Surrogate-model predictions

Calculations on a nearest-neighbor pair of an extra, interstitial H atom and substitutional Sn on the Hf sublattice in monoclinic HfO2 with ML-predicted HSE06 (remark: shallow levels aren't counted) yield a -1/-3 level relative to the VBM of 4.81 eV.